{"formula": "Mg3Au4S7", "sg": "C2/m", "xc": "ML-r2SCAN", "ε1 at 633 nm": 4.6}
{"formula": "AgCoTe4", "sg": "C2/m", "xc": "ML-r2SCAN+rVV10", "ε1 at 633 nm": -4.0}
{"formula": "NdOsSi", "sg": "P4/nmm", "xc": "ML-r2SCAN", "ε1 at 633 nm": 5.3}
{"formula": "Y2Ta3Ge", "sg": "R-3m", "xc": "ML-r2SCAN", "ε1 at 633 nm": -1.5}